HoFeO3 (0 0 1) (space group No. 62) (from the bulk band edges) was studied in ML-r2SCAN+U (remark: 4f levels left out), where its ionization potential (IP) equals 5.70 eV. Within ML-r2SCAN, V6ReTc (space group No. 29) is found to have an αV/3 at room temperature of 6.3 ppm/°C.